Neural-network predictions:

ML-r2SCAN with HSE06 band edges run on BeTe(001)/HfW2 interface (remark: this method failed a lab check) finished: n-type Schottky barrier height = 1.80 eV
ML-r2SCAN with HSE06 band edges run on diamond(111)/HfGe2 interface (remark: this method failed a lab check) finished: n-type Schottky barrier height = 3.95 eV
ML-r2SCAN with HSE06 band edges run on InGaAs2(110)/Ta5B6 interface (remark: this method failed a lab check) finished: n-type Schottky barrier height = -0.17 eV
ML-r2SCAN with HSE06 band edges run on SiGe(110)/Dy interface (remark: this method failed a lab check; 4f levels left out) finished: n-type Schottky barrier height = 0.59 eV
ML-r2SCAN with HSE06 band edges run on AlN(0001)/PtSi interface (remark: this method failed a lab check) finished: n-type Schottky barrier height = 3.01 eV
ML-r2SCAN with HSE06 band edges run on GaSb(110)/ZrVSi interface (remark: this method failed a lab check) finished: n-type Schottky barrier height = 0.30 eV
ML-r2SCAN with HSE06 band edges run on 6H-SiC(000-1)/VP interface (remark: this method failed a lab check) finished: n-type Schottky barrier height = 0.71 eV
ML-r2SCAN with HSE06 band edges run on Pt2Si on 4H-SiC(000-1) (remark: this method failed a lab check) finished: n-type Schottky barrier height = 1.18 eV